Rough figures, taken from calculations and perturbed at random

With approximate HSE06, we obtain for a N–In defect pair (N_O–In_Hf) in m-HfO2 a binding energy of the complex (In_Hf⁻¹ + N_O⁺⁴ → (In_Hf–N_O)⁺³, energy cost of separating the pair) of 1.83 eV.